However they are worded, all statements below give machine-learned estimates of the named method's results, not calculations or measurements. Some random noise has been added.

Within estimated r²SCAN, the interface segregation energy (lowest-energy interface site minus semiconductor bulk site) for substitutional Mg on the Ge site at the germanium(100) face beneath a layer of TiPt₃ (relaxed from COD 1539263) (remark: an idealized interface) comes to about -1.48 eV.
Going by estimated HSE06, the pair binding energy (neutral defects, energy released on pairing) for a B–Ba defect pair (B_Ge–Ba_Ge) in germanium should be 0.8 eV.
The predicted binding energy of the complex (positive means attraction) for neutral pair from neutral constituents for C on Ge's site next to interstitial Ta in zinc-blende SiGe (F-43m, an ordered alloy), using estimated HSE06, is 0.1 eV.
System: an interface holding Cl at a coverage of 1.50 ML between lead(001) and tantalum disilicide (112̄1) (remark: not checked against measurements); functional: estimated r²SCAN; film-substrate work of separation (including relaxation, with the impurity remaining on the surface where it is more stable): 0.6 J/m².
Within estimated HSE06, the pairing energy (neutral defects, positive if bound) for Bi on C's site next to Ca on C's site in C (Fd-3m) comes to 5.1 eV.
The predicted work of separation after relaxation for the silver(111)/C-terminated tungsten carbide (0001) boundary decorated with 0.86 ML of H (remark: this method has passed no lab check, and failed one on pairs that react), using estimated r²SCAN+rVV10, is 0.6 J/m².
For a system consisting of the N_Ge substitutional defect where a-Ga₂O₃ meets germanium(100) (remark: an idealized interface; a learned potential made the glass), the estimated r²SCAN dopant segregation energy (positive if the dopant prefers the semiconductor interior to every interface site) is -2.0 eV.
We report the estimated r²SCAN interfacial segregation energy for the TaNi₂/SiGe(100) heterointerface hosting the N_Si substitutional defect (remark: an idealized interface) as about -3.7 eV.
Turning to a vanadium interstitial neighboring a boron interstitial in diamond-cubic germanium (Fd3̄m), the estimated HSE06 binding energy (positive if they attract) (between neutral defects) amounts to about 1.61 eV.
Estimated r²SCAN segregation energy per dopant atom for As on the Ge sublattice in the interfacial region of Hf₃Ge₂ (U3Si2 type)/germanium(110) (remark: an idealized interface): -1.24 eV.
With estimated HSE06, the binding energy (neutral defects, isolated defects minus complex) for Sb replacing Ga paired with Fe replacing Ga in zinc blende GaP is about 1.22 eV.
The estimated r²SCAN+rVV10 data give the relaxed adhesion energy (work per area to split the interface, minimized over which surface keeps the impurity) for a layer of aluminum(111) on a substrate of Hf-terminated hafnium diboride (0001) with B at an areal density of 6.7 nm^-2 sandwiched between them (remark: this method has passed no lab check, and failed one on pairs that react) as 3.5 J/m².
We consider the La_Si-Cu_i complex in diamond cubic elemental silicon, for which the estimated HSE06 binding energy (positive if they attract) (between neutral defects) is 2.3 eV.
Using estimated HSE06, we find that the binding energy (neutral pair from neutral constituents, > 0 is attractive) for a Zr interstitial neighboring Se on a lattice site in α-Ge is about 1.4 eV.
Note that the estimated HSE06 binding energy (positive if they attract) (between neutral defects) for a V_O-N_O pair in monoclinic hafnium oxide (P21/c) is 3.1 eV.
Result for a layer of cadmium(0001) on a substrate of yttrium tantalate (1̄11) with B at a coverage of 0.50 ML sandwiched between them (remark: this method failed a lab check: a work of adhesion's change between two substrates), estimated r²SCAN+rVV10 level, relaxed film-substrate work of separation: about 0.6 J/m².
Evaluating the energy of segregation (dopant at the optimal interface site minus dopant in the semiconductor) for substitutional Sn on the Ge site where Y₅Ge₃ (Mn5Si3 type) meets germanium(111) (remark: an idealized interface) with estimated r²SCAN gives -0.50 eV.
